Values estimated by a neural network for real and hypothetical materials

| Compound | Space group | Theory | Remark | Estimated band gap volume deformation potential [eV] |
|---|---|---|---|---|
| O8 Sr2 Ti3 | C2/m | ML-r2SCAN meta-GGA | - | -1.12 |
| Cs2Pd(NO2)2I2 | Cmce | ML-r2SCAN meta-GGA | - | 2.49 |
| C4H4O3N2 | P212121 | ML-r2SCAN+rVV10 | - | 1.03 |
| O5 Sr2 Y2 | Pnnm | ML-r2SCAN meta-GGA | - | -1.50 |
| Ge2 S3 Se1 | Pm | ML-r2SCAN+rVV10 | - | 1.45 |
| Br1 Eu1 O1 | R-3m | ML-r2SCAN+rVV10 | - | -0.17 |
| Al4 B6 O15 | R3 | ML-r2SCAN meta-GGA | - | -5.27 |
| RbGaCo3F10 | R-3 | ML-r2SCAN+U | - | 0.16 |
| Fe2 H1 K1 S4 | P21/c | ML-r2SCAN+rVV10 | - | 0.75 |
| C6H6BaN8O4 | C2/c | ML-r2SCAN+rVV10 | - | 1.33 |
| Na8SiSb4 | Fd-3m | ML-r2SCAN+rVV10 | - | 0.09 |
| Cs2 Cu1 Se4 V1 | Fddd | ML-r2SCAN+rVV10 | - | -0.21 |
| Na6 O8 Pt1 | F222 | ML-r2SCAN meta-GGA | - | -0.39 |
| Cu1 Rb2 S3 Tl1 | Cm | ML-r2SCAN+rVV10 | - | -1.17 |
| YNi3O2(SeO3)2Cl | Pmmn | ML-r2SCAN meta-GGA | - | 0.79 |
| Mg2CoCuNi2F13 | C2/c | ML-r2SCAN+U | - | 1.31 |
| Al3 Hf8 In1 O18 Te6 | I4/mmm | ML-r2SCAN+rVV10 | - | 0.37 |
| Nd1 Se2 Tl1 | R-3m | ML-r2SCAN+rVV10 | 4f levels left out | 5.12 |
| Rb1 S2 Sm1 | P63/mmc | ML-r2SCAN+rVV10 | 4f levels left out | 1.86 |
| As1 Fe2 Ga1 O5 | Pbam | ML-r2SCAN+U | - | -0.37 |
| I3 O5 Sb3 Sn2 | P-1 | ML-r2SCAN+U+rVV10 | - | 1.74 |
| CuAlCr4S8 | F-43m | ML-r2SCAN meta-GGA | - | 1.18 |
| Ba1 Ni1 O5 Y2 | Pnma | ML-r2SCAN meta-GGA | - | 2.53 |
| Be1 O4 Sr3 | Cmmm | ML-r2SCAN meta-GGA | - | -2.37 |